Estimated by a model fitted to DFT

Calculations on Fm-3m Ag(110) on R-3m Sb2Te2Se(0001) with ML-r2SCAN+rVV10 (remark: this method failed a lab check: work of separation) yield a W_sep of 0.79 J/m^2.
With ML-r2SCAN+rVV10, we obtain for Fm-3m Co2MnGa(110) on Fd-3m NdPt2(110) a W_sep of 3.41 J/m^2.
With ML-r2SCAN+rVV10, we obtain for Ir(001) on NaF(110) (rock salt structure) (remark: this method failed a lab check: a work of adhesion's change between two substrates) a W_sep of 0.72 J/m^2.
With ML-r2SCAN+rVV10, we obtain for the P6/mmm ScB2(11-20)/C2/c Nb2O5(100) interface (remark: this method failed a lab check: work of separation) a W_sep of 2.39 J/m^2.
Calculations on the P42/mnm V8N(100)/P6/mmm TaB2(10-12) interface with ML-r2SCAN+rVV10 yield a W_sep of 5.12 J/m^2.
Calculations on the Fd-3m YIr2(110)/Fd-3m La2Zr2O7(110) interface with ML-r2SCAN+rVV10 (remark: this method failed a lab check: work of separation) yield a W_sep of 1.24 J/m^2.
With ML-r2SCAN+rVV10, we obtain for the Pnma TiSi(110)/P2/c InNbO4(110) interface (remark: this method failed a lab check: work of separation) a W_sep of 1.64 J/m^2.
Calculations on I-43m Pd16S7(110) on P4/mmm TaRu(101) with ML-r2SCAN+rVV10 yield a W_sep of 3.94 J/m^2.
Calculations on the Fm-3m Ag(110)/R3m MoS2(0001) interface with ML-r2SCAN+rVV10 (remark: this method failed a lab check: work of separation) yield a W_sep of 0.83 J/m^2.
With ML-r2SCAN+rVV10, we obtain for R-3m NaYS2(0001) on F-43m AlAs(111)A a W_sep of 0.56 J/m^2.
With ML-r2SCAN+rVV10, we obtain for the Pm-3n Mo3Ge(100)/Pnma Sr3SiO(010) interface (remark: this method failed a lab check: work of separation) a W_sep of 1.92 J/m^2.
Calculations on the Pnma Ir3Si4(100)/Fm-3m VN(100) interface with ML-r2SCAN+rVV10 yield a W_sep of 2.04 J/m^2.
With ML-r2SCAN+rVV10, we obtain for the Pm-3n Cr3Si(110)/Fm-3m TaN(100) interface a W_sep of 4.33 J/m^2.
Calculations on Pm-3m MgPd(100) on P42/mnm MgF2(100) with ML-r2SCAN+rVV10 (remark: this method failed a lab check: work of separation) yield a W_sep of 0.8 J/m^2.
With ML-r2SCAN+rVV10, we obtain for the P63/mmc Ti2GaC(0001)/P-1 HfZrO4(001) [baddeleyite (001)] interface (remark: this method failed a lab check: work of separation) a W_sep of 3.19 J/m^2.
Calculations on the R-3c Zr3O(0001)/P-3m1 PtSe2(0001) interface with ML-r2SCAN+rVV10 yield a W_sep of 2.35 J/m^2.
Calculations on the Pm-3m CsPbCl3(110)/I-42d AgInS2(110) interface with ML-r2SCAN+rVV10 yield a W_sep of 0.38 J/m^2.
Calculations on the Fm-3m Cu(111)/Fm-3m Li3Sb(111) interface with ML-r2SCAN+rVV10 (remark: this method failed a lab check: work of separation) yield a W_sep of 1.22 J/m^2.
Calculations on the P63mc CdSe(10-10)/Pnma GeS(100) interface with ML-r2SCAN+rVV10 yield a W_sep of 0.39 J/m^2.
With ML-r2SCAN+rVV10, we obtain for the Pm-3n V3Sb(110)/Fm-3m LaH2(111) interface a W_sep of 2.42 J/m^2.
With ML-r2SCAN+rVV10, we obtain for Pm-3m YPt3(100) on Pbca ZnSb(010) (remark: this method failed a lab check: work of separation) a W_sep of 2.75 J/m^2.
Calculations on the P4/nmm TaMoN(001)/P63/mmc Er(10-11) interface with ML-r2SCAN+rVV10 yield a W_sep of 2.74 J/m^2.
With ML-r2SCAN+rVV10, we obtain for the P21/m ZrTe3(001)/Fm-3m CaSe(100) interface (remark: this method failed a lab check: work of separation) a W_sep of 0.31 J/m^2.
With ML-r2SCAN+rVV10, we obtain for a film of TiN(001) on Pb-ended PbTiO3(100) (remark: this method failed a lab check: a work of adhesion's change between two substrates) a W_sep of 0.66 J/m^2.